# Values estimated by a neural network for known or invented materials (not simulated directly)

When Ru2InSb5 (P4/mmm, no. 123) is calculated with ML-r²SCAN+rVV10, the daylight through a 10 nm film is 18.4 %.

When PrW2Ge2 (I4/mmm, no. 139) is calculated with ML-r2SCAN, the daylight through a 10 nm film is 21.3 %.

When Sc2RuIn3 (R-3m, no. 166) is calculated with ML-r2SCAN, the daylight through a 10 nm film is 26.4 %.

When HfZrTiAl (P4mm) is calculated with ML-r2SCAN, the daylight through a 10 nm film is 20.3 %.

We ran ML-r2SCAN on SrCaFeGeAs (P3m1, no. 156) and found that its daylight through a 10 nm film is 37.9 %.

We ran ML-r2SCAN on Ca8MgGa2 (C2/m, no. 12) and found that its daylight through a 10 nm film is 39.1 %.

We ran ML-r2SCAN on Sr2Pd4CuSi3 (P-4m2, no. 115) and found that its daylight through a 10 nm film is 41.0 %.

We ran ML-r2SCAN on Hf10O3Sb3 (P-62m, no. 189) and found that its daylight through a 10 nm film is 23.5 %.